Within an ML model of a dielectric-dependent hybrid+SOC, the SrZr0.75Hf0.25O3/KNbO3 heterojunction, strained to SrTiO3 (001) (remark: this method failed a lab check) is found to have a hole barrier from the first layer into the second of -0.30 eV.
Within ML-r2SCAN with hybrid band edges, a 4H-SiC channel with an a-Zr0.8Ta0.2O2.1 dielectric (remark: a learned potential made the glass; this method failed a lab check) is found to have an electron barrier of 0.30 eV.
Within ML-HSE06+SOC, the InGaN (In fraction 0.0625)/In0.125Al0.4375Ga0.4375N heterojunction, strained to In0.3125Al0.5625Ga0.125N (0001) (remark: this method failed a lab check) is found to have an electron barrier from the first layer into the second of 0.31 eV.
K2MgSe2 in Ibam was studied in ML-HSE06, where its estimated band gap equals 3.36 eV.
Within ML-r2SCAN+rVV10, a Ru(0001) coating on Y-terminated aluminium diboride-type YB2(11−21) (remark: this method failed a lab check) is found to have a work of separation of 3.28 J/m².
glassy Mo–Si–B (52 at.% Mo, 14 at.% Si and 34 at.% B) was studied in ML-r2SCAN (remark: a learned potential made the glass), where its density equals 7.89 g/cm³.
a Cr(110) coating on wurtzite-type ZnO(11−20) was studied in ML-r2SCAN+rVV10 (remark: this method failed a lab check), where its work of separation equals 2.37 J/m².
Ag2HfF6 in R-3 was studied in ML-r2SCAN+rVV10, where its mean electron effective mass equals 0.59 m_e.